Estimated by a model fitted to DFT

We ran estimated r2SCAN on interstitial W diffusion in 3C-SiC (net charge 0) and found that its migration barrier is 2.07 eV. We ran estimated HSE06 on the Zn–Mn complex (Zn<sub>Al</sub>–Mn<sub>Al</sub>) in sapphire (Al<sub>2</sub>O<sub>3</sub>) and found that its binding energy for (Mn<sub>Al</sub>-Zn<sub>Al</sub>)<sup>2-</sup> from Mn<sub>Al</sub><sup>-</sup> + Zn<sub>Al</sub><sup>-</sup> (positive if bound) is -0.45 eV. We ran ML-predicted HSE06 on the Lu–Ag complex (Lu<sub>Hf</sub>–Ag<sub>Hf</sub>) in m-HfO<sub>2</sub> (remark: shallow levels aren't counted) and found that its charge-state transition level (3−/4−) under the CBM is 3.35 eV. We ran ML-HSE06 on the Sc–Mn complex (Sc<sub>Al</sub>–Mn<sub>Al</sub>) in AlN and found that its binding energy for E<sub>F</sub> at the CBM (positive if bound) is 0.07 eV.